Learned estimates of DFT results for known or invented materials (not first-principles results)

ML-r2SCAN+rVV10 with HSE06 band edges run on Pmc21 ScAlN2(110) [wurtzite (10-10)] on Fm-3m CaF2(111) finished: valence offset (film less substrate) = 4.74 eV
ML-HSE06 + SOC run on InₓGa₁₋ₓSb (x = 0.375)/AlAs heterostructure on InP(001) (remark: this method failed a lab check) finished: electron barrier from the first layer into the second = -0.07 eV
ML-r2SCAN run on Hf₆Ga₃PbAuO₁₉ (#2) (remark: without LO-TO splitting) finished: highest zone-center phonon = 798 cm⁻¹
ML-r2SCAN run on aluminum silicon oxynitride glass (Si/(Al+Si) = 0.4, N/(N+O) = 0.43) (remark: a learned potential made the glass) finished: static dielectric constant = 8.4
ML-r2SCAN+rVV10 run on V-terminated V₃Si(111)/Al(111) interface (remark: this method failed a lab check) finished: work of separation = 3.34 J/m²
ML-vdW-DF-cx run on Ce₆Th₆B₂C₃S₃Br₉ (#10) finished: predicted band gap = 0.00 eV
ML-r2SCAN+rVV10 run on PTeCl9 (Ima2) finished: electron effective mass = 3.4 electron masses
ML-r2SCAN run on BiPr₂O₄F (#145) finished: static dielectric constant = 19.9
ML-r2SCAN+rVV10 with HSE06 band edges run on I-4 Zr3Te(100) on R-3m SnSb2Te4(0001) (remark: this method failed a lab check) finished: electron barrier = 0.05 eV
ML-r2SCAN run on KLiZrO3 (C2/m) finished: hole mass = 4.2 m_e
ML-r2SCAN run on F dissolved in Co (hcp) at 400 K finished: free energy of segregation to grain boundaries = -1.16 eV
ML-r2SCAN run on Y₅Al₂Se₂ (#64) finished: shear modulus = 33.0 GPa
ML-r2SCAN run on rubidium ditungstate (#2), temperature: 300 finished: mean lattice thermal conductivity with one isotope of each element at 300 K by the Boltzmann equation in r2SCAN = 0.84 W/(m K)
ML-r2SCAN run on NbCuSi(001) surface (#62) finished: work function = 4.54 eV
ML-r2SCAN run on Sr₆Ge (#65) finished: phonon-limited resistivity at 300 K = 52 μΩ cm
ML-r2SCAN with HSE06 band edges run on Ca₃Ge₂P₄ (#14), H interstitial, in the growth that favours it most (remark: further charges may be stable) finished: formation energy with Fermi level in mid gap = 1.16 eV
ML-r2SCAN+rVV10 run on W-terminated W₂B(001)/Ir(111) interface (remark: this method failed a lab check) finished: work of separation = 6.35 J/m²
ML-HSE06 run on Tl₃KNp₂Se₆ (#12) finished: predicted band gap = 1.34 eV
ML-r2SCAN, quasi-harmonic to first order run on MgBeSO (#180) finished: mean linear thermal expansion at 300 K by r2SCAN = 8.7 10⁻⁶/K
ML-r2SCAN run on Ca₂Ni₄Ge₃P (#115) finished: predicted band gap = 0.00 eV
ML-r2SCAN+rVV10 with HSE06 band edges run on P63/mmc Os(10-10) on F-43m AgI(110), fit 2 (remark: this method failed a lab check) finished: electron barrier = 0.83 eV
ML-r2SCAN run on La2Rh2Si2C (Pmm2) finished: shear modulus = 48.1 GPa
ML-r2SCAN, quasi-harmonic to first order run on HfPtC₄O₁₀ (#62) finished: mean linear thermal expansion at 300 K by r2SCAN = 6.8 10⁻⁶/K
ML-r2SCAN and r2SCAN+rVV10 run on K4Y3ScS8 (R-3m) finished: electronic permittivity = 4.68
ML-r2SCAN+rVV10 with HSE06 band edges run on Pm-3m ScRh3(110) on Pnnm InS(010) (remark: this method failed a lab check) finished: electron barrier = 0.86 eV
ML-r2SCAN run on crystalline Au₃Cu in contact with a-ZrO₂ (remark: a learned potential made the glass) finished: unrelaxed work of separation = 0.56 J/m²
ML-r2SCAN and r2SCAN+rVV10 run on TlGdSe₂ (#166) finished: electronic permittivity = 7.69
ML-r2SCAN run on SrZnSi (I41md), neutral Si vacancy, Si-rich finished: formation energy = 1.87 eV
ML-r2SCAN run on In₀.₆₉Sn₀.₂₃Hf₀.₀₈O₁.₆₅₅ glass (remark: a learned potential made the glass) finished: static dielectric constant = 16.3
ML-r2SCAN+rVV10 run on Si2GeB10Ir (R3) finished: mean lattice thermal conductivity with one isotope of each element at 300 K by the Boltzmann equation in r2SCAN = 40 W/(m K)
ML-r2SCAN with HSE06's shift run on Ta₀.₃₂As₀.₂₃Te₀.₄₅ glass (remark: a learned potential made the glass; this method failed a lab check) finished: predicted Tauc gap = 1.44 eV
ML-r2SCAN+rVV10 with HSE06 band edges run on P63/mmc NbSe2(0001) on F-43m SiC(111)B (remark: this method failed a lab check) finished: electron barrier = 1.22 eV